Machine-learning estimates for materials that may not exist.

orthorhombic calcium lutetium telluride CaLu2Te4 (Pnma) by ML-r2SCAN -> formation energy per atom -1.67 eV per atom
TaON(100) [P21/c] on a ScVO4(100) [I41/amd] substrate by ML-r2SCAN+rVV10 with HSE06 band edges -> valence-band offset (film minus the substrate) 1.34 eV
monoclinic LaCoGeSi (P21/m) by ML-r2SCAN -> formation energy per atom -0.68 eV per atom
amorphous tin germanium tungsten oxide (Sn0.59Ge0.26W0.15O2.15) by ML-r2SCAN+rVV10 (remark: a learned potential made the glass) -> ΔEf -1.77 eV per atom
tetragonal Mg5Zr12Zn3Pd2 intermetallic (P4/mcc) by ML-r2SCAN -> compression modulus 88 GPa
1L antimonene supported on Ag(111) by ML-r2SCAN+rVV10 with HSE06 band edges (remark: this method failed a lab check) -> Ec − EF at the interface 0.59 eV
HfO2 covered by largely disordered LuNb by ML-r2SCAN (remark: a learned potential made the glass; this method failed a lab check) -> gate electrode EWF 3.42 eV
Ca3USc2As6 (C2/m), U vacancy, in the growth that favours it most by ML-r2SCAN with HSE06 band edges (remark: further charges may be stable) -> ΔHf (EF = E_VBM + Eg/2) 3.17 eV
HfO2 covered by W3Hf by ML-r2SCAN (remark: a learned potential made the glass; this method failed a lab check) -> gate electrode EWF 3.67 eV
W host with Be solute at T = 550 K by ML-r2SCAN -> ΔG_seg (bulk → GB) -1.86 eV
KNbO3/Y0.5Bi0.5ScO3 heterojunction, pseudomorphic on KTaO3(001) by an ML model of a dielectric-dependent hybrid + spin-orbit coupling (remark: this method failed a lab check) -> conduction-band offset (second layer minus the first layer) 2.08 eV
Mo-Hf-B metallic glass (23 at.% Hf and 18 at.% B, balance Mo) by ML-r2SCAN (remark: a learned potential made the glass; the modulus is about 15% above a fully relaxed glass's) -> elastic modulus 161 GPa
orthorhombic barium yttrium palladium selenide BaY2PdSe4 (Cmcm) by ML-r2SCAN+rVV10 -> estimated bandgap 0.62 eV
Pb(001) on Sb2O3(100) (valentinite structure) by ML-r2SCAN+rVV10 with HSE06 band edges -> Ec − EF at the interface 1.16 eV
film of RbNdO2(0001) [R-3m] on Bi2Te2Se(0001) [R-3m] by ML-r2SCAN+rVV10 (remark: this method failed a lab check) -> W_sep 0.25 J/m²
a-Si33.2Ba9.4O20.7N36.7 by ML-r2SCAN+rVV10 (remark: a learned potential made the glass) -> elastic modulus 112 GPa
tetragonal cesium silver palladium chloride Cs2AgPdCl5 (P4/mmm) by ML-r2SCAN+rVV10 -> estimated bandgap 0.52 eV
Au3Cu contact on AlN(10-10) by ML-r2SCAN -> areal energy density of the interface 1.92 J/m²
MgBeSn2P4 (I-4) by ML-r2SCAN -> static dielectric constant κ 11.5
amorphous Nb2O5 on Si by ML-r2SCAN with hybrid band edges (remark: a learned potential made the glass; this method failed a lab check) -> conduction band offset (barrier for electrons) 0.17 eV
(11-22)-oriented trigonal potassium copper tin oxide K2Cu2SnO4 surface (P3) by ML-r2SCAN -> ionization energy 3.39 eV
amorphous Al70Zr26N4 oxide by ML-r2SCAN+rVV10 (remark: a learned potential made the glass) -> mass density (ρ) 3.95 g/cc
(001)-oriented orthorhombic Cs3RhGe2Sb2 surface (Pnma) by ML-r2SCAN -> ionization energy 2.33 eV
LaGd4Y3O8Po2F4 (P4mm) by ML-r2SCAN -> shear modulus 44.2 GPa
KZr2(AsO4)3 (R-3c), at 300 K by ML-r2SCAN -> lattice thermal conductivity κ_pure of isotopically pure material 1.20 W/mK
monoclinic Mg6CaHf(LaO3)6 (Pc), neodymium replacing calcium by ML-r2SCAN with HSE06 band edges (remark: further charges may be stable; 4f levels left out) -> (+/0) thermodynamic transition level above the valence band edge 5.05 eV
Pd(001) on MgSiN2(100) (β-NaFeO2 structure) by ML-r2SCAN+rVV10 with HSE06 band edges -> Ec − EF at the interface 3.65 eV
HfSiO4 covered by crystalline Nb3HfN4 by ML-r2SCAN (remark: a learned potential made the glass; this method failed a lab check) -> gate electrode EWF 4.67 eV
1L HfSe2 supported on IrTe2 by ML-r2SCAN+rVV10 with HSE06 band edges (remark: this method failed a lab check) -> Ec − EF at the interface 0.30 eV
triclinic Sr2Si3O8 (P1) by ML-r2SCAN0 (remark: without LO-TO splitting) -> highest phonon wavenumber at q = 0 (without LO–TO splitting) 1156 cm-1
rhombohedral Sr3S2I2 (R-3m) by ML-r2SCAN+rVV10 -> compression modulus 22.7 GPa
film of Ir4Si5(001) [P21/m] on LaCuO3(11-20) [R-3c] by ML-r2SCAN+rVV10 (remark: this method failed a lab check) -> W_sep 4.44 J/m²